compound & space group & functional & CB spin splitting [meV] \\
\hline
La$_{3}$NS$_{3}$ & P2$_{1}$/c & ML-r2SCAN with spin–orbit coupling & 0.0 \\
O$_{12}$H$_{6}$I$_{4}$ & C2/c & ML-r2SCAN with spin–orbit coupling & 0.0 \\
IrBrF$_{2}$ & C2/m & ML-r2SCAN with spin–orbit coupling & 0.0 \\
Zn3POSe3 & P-1 & ML-r2SCAN with spin–orbit coupling & 0.0 \\
C$_{10}$H$_{18}$Br$_{2}$O$_{2}$ & P$\bar{1}$ & ML-r2SCAN with spin–orbit coupling & 0.0 \\
Te5H15NO7Ta2 & P-1 & ML-r2SCAN with spin–orbit coupling & 0.0 \\
NbCs$_{2}$SeCl$_{5}$ & P2$_{1}$/m & ML-r2SCAN with spin–orbit coupling & 0.0 \\
Bi$_{2}$Nd$_{4}$Ba$_{2}$O$_{11}$ & Pbcn & ML-r2SCAN with spin–orbit coupling & 0.0 \\
B$_{7}$H$_{18}$Mg$_{2}$ & Cmc2$_{1}$ & ML-r2SCAN with spin–orbit coupling & 0.0 \\
C$_{11}$H$_{12}$BrLaN$_{2}$O$_{2}$ & P$\bar{1}$ & ML-r2SCAN with spin–orbit coupling & 0.0 \\
MgNa$_{3}$Cl$_{5}$ & I4$_{1}$/a & ML-r2SCAN with spin–orbit coupling & 0.0 \\
K$_{2}$CsBr$_{3}$ & P$\bar{3}$m1 & ML-r2SCAN with spin–orbit coupling & 0.0 \\
K2Rb9NaSi2Ge4Se18 & P21 & ML-r2SCAN with spin–orbit coupling & 0.1 \\
PaScSr$_{2}$As$_{4}$ & P2/m & ML-r2SCAN with spin–orbit coupling & 0.0 \\
ZrAtH$_{11}$C$_{13}$Cl$_{2}$O$_{7}$ & P1 & ML-r2SCAN with spin–orbit coupling & 1.4 \\
Sn$_{2}$HgZnP$_{4}$ & I$\bar{4}$ & ML-r2SCAN with spin–orbit coupling & 0.0 \\
Sr2ZnP2 & P21/c & ML-r2SCAN with spin–orbit coupling & 0.0 \\
Sc$_{2}$B$_{12}$H$_{6}$C$_{15}$Cl$_{16}$ & F$\bar{4}$3m & ML-r2SCAN with spin–orbit coupling & 0.0 \\
CaBF$_{5}$ & C2/c & ML-r2SCAN with spin–orbit coupling & 0.0 \\
TaCsN$_{2}$ & I$\bar{4}$2d & ML-r2SCAN with spin–orbit coupling & 0.3 \\
Hg$_{3}$Na$_{16}$Te$_{8}$ & I4/mmm & ML-r2SCAN with spin–orbit coupling & 0.0 \\
LiMg2GaS4 & Cm & ML-r2SCAN with spin–orbit coupling & 0.0 \\
La5As2O10Br & C2/m & ML-r2SCAN with spin–orbit coupling & 0.0 \\
Cs2KYBr6 & Fm-3m & ML-r2SCAN with spin–orbit coupling & 0.0 \\